Approximate values from a learned model for possibly hypothetical materials

Task: estimate the ML-DFT (r2SCAN) result for a silver thiogallate(10-10) slab (P63mc, no. 186).
Answer: ionization potential (IP) 5.80 eV

Task: estimate the ML-hybrid DFT (HSE06) result for Cr4Ge2O9Cl2 (P321).
Answer: electronic dielectric constant 3.46